ML-r²SCAN predicts that Cs3NaOs2O8 (P-3m1) has a hole eff. mass (ab plane) of 19.8 m0.